Machine-learning estimates, not calculations

estimated HSE06 predicts that a complex of Au in place of one Si atom and substitutional Au on the Si sublattice in c-Si (remark: shallow levels aren't counted) has a E_C − ε(0/-1) of 0.47 eV.

ML-predicted HSE06 predicts that the nearest-neighbour configuration of the Be_i defect and the Mg_Al substitutional defect in α-Al2O3 (space group R-3c) has a binding energy (positive if they attract) (Mg_Al(-1) + Be_i(0) → Mg_Al–Be_i(-1)) of 0.16 eV.

surrogate HSE06 gives the nearest-neighbour pair of B occupying one Hf site and the S_O substitutional defect in monoclinic HfO2 (remark: shallow levels aren't counted) a +3/+1 thermodynamic level (from VBM) of 2.32 eV.

ML-estimated HSE06 gives C on N's site next to interstitial Cu in wurtzite GaN (remark: shallow levels aren't counted) a transition level above valence band (+2/+1) of 0.16 eV.

surrogate HSE06 gives Mg on Zr's site next to interstitial O in Hf0.5Zr0.5O2 in hafnia's polar orthorhombic form, with Hf and Zr in alternate (001) planes (remark: shallow levels aren't counted) a ε(+1/0) above the valence band maximum of 0.86 eV.

surrogate HSE06 gives Ge on Ga's site next to interstitial C in β-Ga2O3 an energy lowering upon pairing, Ge_Ga(+1) + C_i(0) + 2 e⁻ → Ge_Ga–C_i(-1) of 0.18 eV.

estimated HSE06 predicts that vacancy-mediated Fe_Si (V_Si partner) [+3] in SiC (space group P63mc) (4H) has a migration energy of 5.27 eV.

estimated HSE06 gives the Ga_F-F_i pair in CaF2 (space group Fm-3m) a charge-conserving binding energy for Ga_F(-1) + F_i(-1) → Ga_F–F_i(-2) of 0.23 eV.

estimated HSE06 predicts that a nearest-neighbor pair of a Sn atom occupying a Si site and Se replacing an O atom in α-quartz SiO2 (space group P3221) has a binding energy (positive if they attract) (Se_O(+1) + Sn_Si(0) → Se_O–Sn_Si(+1)) of 0.69 eV.

estimated HSE06 predicts that Ta substituting for Ga as a nearest neighbour of substitutional Na on the Ga site in ZB GaAs has a binding energy in the neutral charge state of 2.38 eV.

ML-estimated HSE06 predicts that Ba on In's site next to Mo on In's site in bixbyite In2O3 has an association energy for Ba_In(-1) + Mo_In(+2) → Ba_In–Mo_In(+1) of 0.94 eV.

ML-predicted HSE06 gives a single H interstitial next to a single Zr atom replacing Zn in wurtzite ZnO (space group P63mc) (remark: shallow levels aren't counted) a CBM-referenced depth of ε(+3/+1) of 0.27 eV.

ML-HSE06 predicts that Cl on the P sublattice with interstitial H as its nearest neighbour in zinc-blende GaP has a binding energy (attraction positive) for Cl_P(+2) + H_i(+1) → Cl_P–H_i(+3) of -0.62 eV.

surrogate HSE06 gives a complex of interstitial O and Be at an interstitial site at nearest-neighbour separation in monoclinic ZrO2 (space group P21/c) (remark: shallow levels aren't counted) a position of the +3/+2 level above the VBM of 0.47 eV.

ML-estimated HSE06 predicts that an Y atom occupying a Mg site beside In on the Mg site in periclase (MgO) has a binding energy at E_F = the conduction band's bottom of 0.62 eV.

surrogate HSE06 gives the Na-on-Zn substitution with one Ti atom in place of a host Zn atom as its nearest neighbour in zinc-blende ZnS (space group F-43m) a reaction energy gain for Na_Zn(-1) + Ti_Zn(0) → Na_Zn–Ti_Zn(-1) of 0.09 eV.